Source of all values: a machine-learned model estimating the named method's output, not calculations or measurements. Some random noise has been added.

With the ML-estimated r²SCAN functional, the bulk-to-interface transfer energy (dopant energy at the best interface site minus that in the semiconductor) for Ge on the Si sublattice at the Si(110) face beneath a layer of NbH₂ (relaxed from COD 9009022) (remark: an idealized interface) works out to -0.03 eV.
Within the ML-estimated r²SCAN approximation, the segregation energy per dopant atom for one Nb atom in an interstitial position at the interface of Y₅Ge₃ on Si(111) (remark: an idealized interface) takes the value about -1.8 eV.
Within the ML-estimated r²SCAN approximation, the best-site segregation energy for an interface between Ru and SiGe(001) containing N occupying one Si site (remark: an idealized interface) takes the value about -1.6 eV.
For the Ta_i defect where Mg meets Si(111) (remark: an idealized interface), the ML-estimated r²SCAN interface segregation energy (lowest-energy interface site minus semiconductor bulk site) is -1.07 eV.
For reference, the ML-estimated r²SCAN minimum segregation energy (interface minus semiconductor interior, at the most favourable site) for ScIr on Si(111) with an interstitial S atom at the interface (remark: an idealized interface) is about -3.1 eV.
With the ML-estimated r²SCAN functional, the segregation energy (best interface site versus semiconductor bulk, negative values favour pile-up) for HfN₀.₅₂O₁.₂₂ on SiGe(001) with one Co atom in an interstitial position at the interface (remark: an idealized interface; a learned potential made the glass) works out to -0.2 eV.
What does ML-estimated r²SCAN give for the best-site segregation energy of the C interstitial at the boundary between Si(001) and a film of PdGa (remark: an idealized interface)? about -1.8 eV.
We consider a single Zr interstitial at the junction of ScSi and SiGe(001) (remark: an idealized interface), for which the ML-estimated r²SCAN dopant segregation energy (best interface site relative to the semiconductor interior, negative if the interface is preferred) is -2.2 eV.
